Output of a DFT surrogate for possibly hypothetical materials:

Task: estimate the ML-DFT-r2SCAN result for Co3Ru (#187).
Answer: elastic modulus c12 160 GPa

Task: estimate the ML-DFT-r2SCAN result for Ca3SnGa4 (#123).
Answer: elastic modulus c12 28 GPa